# Learned estimates of DFT results

According to ML-DFT-r2SCAN, a dilute solid solution of antimony in platinum has a heat of solution with respect to the pure elemental solute of -0.57 eV.

At the ML-DFT-HSE06 level, the (0001) surface of CsYSnCl6 in P312 (from the bulk band edges) shows an E_vac − E_VBM of 5.74 eV.

According to ML-r2SCAN with HSE06 band edges, a substitutional calcium impurity at the cesium site (CaCs) in SrCsGaSe3 in P21/m (remark: further charges may be stable) has a charge-state transition level (1+/0) referenced to the VBM of 2.17 eV.

At the ML-r2SCAN+rVV10 level, a-(Al2O3)0.613(SnO2)0.387 (remark: a learned potential made the glass) shows a Young's modulus of 159 GPa.

At the ML-DFT-r2SCAN level, CaSr3Cu in Pm-3m shows a modulus of elasticity in shear of 9.9 GPa.

At the ML-DFT-r2SCAN level, Rb2BaO2(100) surface in P21/c shows an E_vac − E_VBM of 1.92 eV.

At the ML-DFT-HSE06 level, K3Co2F7(311) surface in C2 (from the bulk band edges) shows an E_vac − E_VBM of 6.33 eV.

At the ML-HSE06 + SOC level, the Si0.25Ge0.75/Si0.78125Ge0.125Sn0.09375 interface grown on Si0.75Ge0.25(001) (remark: this method failed a lab check) shows a VBO (Si0.25Ge0.75 relative to Si0.78125Ge0.125Sn0.09375) of 0.28 eV.

According to ML-HSE06 + SOC, the CdTe/In0.8125Al0.1875As interface grown on InP0.1875Sb0.8125(001) (remark: this method failed a lab check) has a CBO (In0.8125Al0.1875As relative to CdTe) of -0.91 eV.

According to ML-r2SCAN+rVV10, InLaBr6 in C2/m has an electron effective mass of 0.74 m₀.

At the ML-DFT-r2SCAN level, a dilute solid solution of iridium in elemental silver shows a heat of solution with respect to the pure elemental solute of 1.64 eV.

At the ML-DFT-r2SCAN level, Sn13Al14(110) surface in Im-3m shows a work function φ of 4.27 eV.

At the ML-r2SCAN+rVV10 level, a film of chalcopyrite AgAlTe2 (110) on B3 AlSb (110) (remark: this method failed a lab check) shows a work of separation of 1.07 J m⁻².

At the ML-DFT-r2SCAN level, NbRuPd2 in P4/mmm shows an estimated VBM–CBM gap of 0.00 eV.

According to ML-r2SCAN+U, Bi2FeTiO6 in P1 (remark: without LO-TO splitting) has a top zone-centre optical mode of 687 cm⁻¹.

According to ML-r2SCAN with HSE06 band edges, As on Ga's site in GaAsO4 in I41/amd (in the growth that favours it most) (remark: further charges may be stable) has a defect formation energy at mid-gap of 0.72 eV.

At the ML-DFT-r2SCAN level, sodalite-type Ca4Al6O12Te shows a ΔHf of -3.25 eV atom⁻¹.

At the ML-DFT-r2SCAN level, ScCaPd2In2 in P-3m1 shows an estimated VBM–CBM gap of 0.00 eV.

At the ML-DFT-r2SCAN level, Ti2Nb4N3Cl4F2 in C2/m shows an estimated VBM–CBM gap of 0.00 eV.

At the ML-DFT-r2SCAN level, La4NiIr2 in C2/m shows a compression modulus of 52 GPa.

At the ML-HSE06 + SOC level, In0.1875Ga0.8125As0.375P0.625/In0.6875Al0.3125As on In0.625Al0.375As(001) (remark: this method failed a lab check) shows a VBO (In0.1875Ga0.8125As0.375P0.625 relative to In0.6875Al0.3125As) of 0.17 eV.

According to ML-r2SCAN+rVV10, Ce2TiSb3F3 in P4/nmm has a modulus of elasticity in shear of 38.3 GPa.

At the ML-DFT-r2SCAN level, Na3LaSi4O11 in I422 (remark: without LO-TO splitting) shows a top zone-centre optical mode of 1115 cm⁻¹.

At the ML-DFT-HSE06 level, RbCdSeAs2 in Cc shows an estimated VBM–CBM gap of 1.63 eV.